Machine-learning estimates, not calculations

We ran ML-estimated HSE06 on a complex of the Li interstitial and substitutional As on the O site at nearest-neighbour separation in monoclinic ZrO2 and found that its fixed-charge binding energy (q = +2) is 0.19 eV.
We ran ML-predicted HSE06 on Co at an interstitial site and the Co interstitial on neighbouring sites in silicon and found that its charge-neutral pair binding energy is 0.52 eV.
We ran surrogate HSE06 on vacancy-mediated Li_Ga (V_Ga partner) [-5] in GaP (zinc-blende) and found that its energy barrier for diffusion (excluding formation) is 1.89 eV.
We ran estimated HSE06 on Mg in place of one Si atom beside substitutional Al on the Si sublattice in hafnon, HfSiO4 and found that its binding energy, neutral complex from neutral partners is 0.84 eV.
When the P_Ga-Se_N pair in wurtzite GaN in P63mc is calculated with surrogate HSE06, the stabilization energy of the pair in P_Ga(0) + Se_N(+1) → P_Ga–Se_N(+1) is 0.96 eV.
We ran ML-estimated HSE06 on the nearest-neighbour pair of C occupying one Al site and one K atom in an interstitial position in wurtzite AlN and found that its stabilization energy of the pair in C_Al(-1) + K_i(+1) → C_Al–K_i(0) is 1.92 eV.
When F on Si's site next to interstitial Cu in zinc-blende SiGe in F-43m (an ordered alloy) is calculated with estimated HSE06 (remark: shallow levels aren't counted), the 0/-1 level, VBM-referenced is 0.98 eV.
We ran ML-r2SCAN on Ge_Zn–V_Zn pair with charge 0 in zinc-blende ZnS and found that its activation energy for migration is 1.82 eV.
When Nb interstitial [+2] in MgO (rock-salt) is calculated with surrogate HSE06, the migration barrier is 1.29 eV.
When As on Ga's site next to W on In's site in InGaZnO4 in P2/m (an ordered alloy) is calculated with surrogate HSE06, the binding energy of the complex formed via As_Ga(+2) + W_In(+1) → As_Ga–W_In(+3) is -0.46 eV.
When Bi substituting for Si next to Si substituting for C in 4H-SiC is calculated with estimated HSE06 (remark: shallow levels aren't counted), the energy of the +1/-1 transition above the valence band top is 2.36 eV.
We ran estimated HSE06 on Cu on Hf's site next to Zr on Hf's site in monoclinic HfO2 and found that its binding energy (positive if they attract) (Cu_Hf(-3) + Zr_Hf(0) → Cu_Hf–Zr_Hf(-3)) is 0.15 eV.
When interstitial H in the first coordination shell of Ge substituting for Ca in CaF2 in Fm-3m is calculated with surrogate HSE06, the binding energy, neutral complex from neutral partners is 1.51 eV.
We ran surrogate HSE06 on the nearest-neighbour pair of substitutional Al on the Si site and a single Ga atom replacing N in beta-Si3N4 in P63/m (remark: shallow levels aren't counted) and found that its transition level above valence band (-2/-3) is 5.19 eV.
We ran ML-HSE06 on substitutional S on the O site immediately neighbouring one Hf atom in place of a host Zn atom in wurtzite ZnO in P63mc and found that its binding energy (positive if they attract) (Hf_Zn(+2) + S_O(0) → Hf_Zn–S_O(+2)) is -0.25 eV.
We ran surrogate HSE06 on a single P atom replacing Ge as a nearest neighbour of Li at an interstitial site in diamond-cubic Ge in Fd-3m and found that its binding energy of the pair in charge state +2 is -0.38 eV.
When a single F interstitial adjacent to the Cu-on-C substitution in C in Fd-3m is calculated with estimated HSE06 (remark: shallow levels aren't counted), the -1/-2 thermodynamic level (from VBM) is 2.96 eV.
We ran ML-HSE06 on the F_O-Se_O pair in Hf0.5Zr0.5O2 in hafnia's polar orthorhombic form, with Hf and Zr in alternate (001) planes and found that its binding energy, neutral complex from neutral partners is 0.31 eV.
We ran estimated r2SCAN on the Fe_In–V_In complex [-4] in In2O3 in Ia-3 (bixbyite) and found that its migration barrier is 1.88 eV.
We ran estimated HSE06 on the Y-on-Si substitution with the C_Si substitutional defect as its nearest neighbour in alpha-quartz SiO2 (remark: shallow levels aren't counted) and found that its transition level above valence band (+2/+1) is 0.07 eV.
We ran ML-estimated HSE06 on the F-on-O substitution as a nearest neighbour of substitutional Ta on the Ga site in β-Ga2O3 (remark: shallow levels aren't counted) and found that its ε(+3/+2) − E_V is 2.86 eV.
We ran estimated HSE06 on Y substituting for Sc adjacent to one C atom in an interstitial position in cubic Sc2O3 in Ia-3 (remark: shallow levels aren't counted) and found that its -1/-2 charge-state transition energy above the VBM is 4.04 eV.
When silicon on the oxygen site paired with interstitial potassium in litharge-type SnO is calculated with ML-predicted HSE06, the binding energy (positive if they attract) (Si_O(+4) + K_i(+1) → Si_O–K_i(+5)) is -0.36 eV.
When a complex of an extra Cl atom between lattice sites and interstitial H at nearest-neighbour separation in θ-Al2O3 is calculated with ML-estimated HSE06 (remark: shallow levels aren't counted), the +1/0 thermodynamic level below the CBM is 3.64 eV.
When Ga migration by the vacancy mechanism in BeO in P63mc (wurtzite, on O's site, paired with a vacancy of O, charge +1) is calculated with estimated HSE06, the migration barrier is 4.49 eV.
When F in place of one O atom beside B on the Sr site in antiferrodistortive SrTiO3 is calculated with ML-estimated HSE06, the energy released by the reaction B_Sr(+2) + F_O(+1) → B_Sr–F_O(+3) is 0.1 eV.
We ran surrogate HSE06 on the B_Y-F_O complex in bixbyite Y2O3 and found that its binding energy (positive if they attract) (B_Y(-2) + F_O(-1) → B_Y–F_O(-3)) is 0.74 eV.
When B on Ge's site next to Li on Ge's site in quartz-type GeO2 is calculated with surrogate HSE06, the binding energy (attraction positive) for B_Ge(-1) + Li_Ge(0) → B_Ge–Li_Ge(-1) is 1.45 eV.
When Li on the Sn site next to N replacing an O atom in rutile SnO2 in P42/mnm is calculated with ML-HSE06, the binding energy (positive if they attract) (between neutral defects) is 3.01 eV.
We ran ML-predicted HSE06 on Y-site As with an adjacent Y vacancy in the -3 charge state in rhombohedral YOF and found that its activation energy for migration is 3.15 eV.
We ran ML-HSE06 on a complex of a strontium atom occupying a titanium site and a V_O vacancy in rutile TiO2 and found that its pair binding energy (Sr_Ti(0) + v_O(+2) → Sr_Ti–v_O(+2)) is 0.66 eV.
When a Ti_Si substitution beside substitutional C on the O sublattice in zircon (ZrSiO4) is calculated with ML-HSE06 (remark: shallow levels aren't counted), the position of the +6/+4 level above the VBM is 1.57 eV.